Learned estimates of DFT results for real and hypothetical materials (not calculations)

When a neutral oxygen vacancy defect in Li2Te2O7 in Imma, #74 (O-rich growth conditions) is calculated with ML-r2SCAN+rVV10, the formation enthalpy is 1.77 eV.
We ran ML-PBEsol+SOC on Ta4NiP in P4/mcc, #124 and found that its intrinsic resistivity at 300 K is 70 μΩ·cm.
When amorphous Ti0.8Zn0.2O1.8 on GaN is calculated with ML-r2SCAN with hybrid band edges (remark: a learned potential made the glass; this method failed a lab check), the electron injection barrier is 0.77 eV.
We ran ML-r2SCAN+rVV10 with HSE06 band edges on indium(101) on aluminum fluoride (11−20) and found that its n-SBH is 1.14 eV.
We ran ML-r2SCAN+rVV10 on Fd-3m ZrW2(111) on Fm-3m NaF(100), fit 2 (remark: this method failed a lab check) and found that its work of separation W_sep is 0.77 J m-2.
We ran an ML model of the study of adsorption in HSE06+D4 (starting from r2SCAN's structures) on the BiNiNa (210) surface in P213, #198 and found that its adsorption energy ΔE_S calculated with HSE06+D4 is -1.54 eV.
We ran ML-HSE06 on the (11-1) surface of BaP2 in C2/c (from the bulk band edges) and found that its IP is 3.57 eV.
When K2MoI2Cl4 in C2/m, #12 is calculated with ML-r2SCAN+U+rVV10, the effective mass (holes) is 2.15 m_e.
When Cs3Rb2Re5O10F20 in P-1 is calculated with ML-r2SCAN, the ion-clamped dielectric constant is 2.34.
When a neutral Cu vacancy in CuPdSe2 in Pmna (Cu-rich) is calculated with ML-r2SCAN, the formation enthalpy is 1.01 eV.
When ZrSi2N4 in P21 is calculated with ML-HSE06, the estimated energy band gap is 3.54 eV.
When an amorphous SiO2/HfO2 stack with an oxide layer whose cations are 75% molybdenum and 25% promethium is calculated with ML-r2SCAN (remark: a learned potential made the glass; this method failed a lab check; the HfO2 is largely crystalline), the ΔVT is -0.324 V.
When the TeSnO5 (001) surface in P4/n, #85 is calculated with ML-r2SCAN, the IP is 8.43 eV.
When the Mg3Be9Zn11Se11S12 (001) surface in P21, #4 (from the bulk band edges) is calculated with ML-HSE06, the IP is 6.64 eV.
We ran ML-r2SCAN on Tl2ZnCr4O14·2H2O in P-1, #2 and found that its ion-clamped dielectric constant is 3.57.
We ran ML-r2SCAN on Ca2Rh3PtSn4 in P-4m2, #115 and found that its plasma frequency is 4.04 eV.
When a neutral nitrogen vacancy defect in As3N5 in C2/c, #15 (N-rich growth conditions) is calculated with ML-r2SCAN, the formation enthalpy is 0.50 eV.
When the aluminum iodate (10-11) surface in P63, #173 is calculated with ML-r2SCAN, the E_surf is 0.57 J m-2.
When a magnesium-for-lanthanum substitution in La3CuGeS7 in P63, #173 (defect formation energy minimized over growth conditions) is calculated with ML-r2SCAN with HSE06 band edges (remark: further charges may be stable), the formation energy (EF = Eg/2) is 0.96 eV.
When the Zn2GeTe4 (100) surface in Pnma, #62 is calculated with ML-r2SCAN, the IP is 5.19 eV.
We ran ML-r2SCAN on SnPt2O6 in Pbcn, #60 and found that its K0 is 230 GPa.
When the HgCd3Te4 (114) surface in P-4m2, #115 is calculated with ML-r2SCAN+rVV10, the E_surf is 0.35 J m-2.
We ran ML-r2SCAN on Cs7Al3Ge12AsN19 in P21, #4 and found that its formation enthalpy is -0.43 eV per atom.
When Sr23AgMo7TcO48 in P-1, #2 is calculated with ML-r2SCANh, the estimated energy band gap is 1.48 eV.